Predictions of a model fitted to DFT for known or invented materials

* indium antimonide (InSb) (space group P63mc, hexagonal), C incorporated on the Sb sublattice, optimal growth conditions for forming the defect: ML-r2SCAN+rVV10 with HSE06 band edges (remark: further charges may be stable) formation energy with Fermi level at valence band top (charge -1) 3.06 eV
* Ag2GaBSe4 (space group I-4, tetragonal), vacant Ag site, optimal growth conditions for forming the defect: ML-r2SCAN with HSE06 band edges (remark: further charges may be stable) formation energy with Fermi level at valence band top (charge -1) 0.75 eV
* FeGe4As4 (space group P1, triclinic), Sn incorporated on the As sublattice, optimal growth conditions for forming the defect: ML-r2SCAN with HSE06 band edges (remark: further charges may be stable) formation energy with Fermi level at valence band top (charge -1) 1.81 eV
* silver lutetium gallium telluride (Ag2LuGaTe4) (space group I-4, tetragonal), Lu-on-Ag antisite defect, optimal growth conditions for forming the defect: ML-r2SCAN+rVV10 with HSE06 band edges (remark: further charges may be stable) formation energy with Fermi level at valence band top (charge -1) 4.80 eV
* Ca4Sb2O (space group I4/mmm, tetragonal), Li incorporated on the Ca sublattice, optimal growth conditions for forming the defect: ML-r2SCAN+rVV10 with HSE06 band edges (remark: further charges may be stable) formation energy with Fermi level at valence band top (charge -1) 0.86 eV
* ordered Hf0.25Ti0.75O2 (space group P-1, triclinic), Nb incorporated on the Hf sublattice, optimal growth conditions for forming the defect: ML-r2SCAN with HSE06 band edges (remark: further charges may be stable) formation energy with Fermi level at valence band top (charge -1) 4.86 eV
* ZnSc4Hf(AsO4)6 (space group C2/m), interstitial H, in the growth that favours it most: ML-r2SCAN with HSE06 band edges (remark: further charges may be stable) formation energy with Fermi level at valence band top (charge -1) 5.06 eV
* scandium gallium sulfide (ScGa3S6) (space group P-31c, trigonal), vacant Sc site, optimal growth conditions for forming the defect: ML-r2SCAN+rVV10 with HSE06 band edges (remark: further charges may be stable) formation energy with Fermi level at valence band top (charge -1) 3.40 eV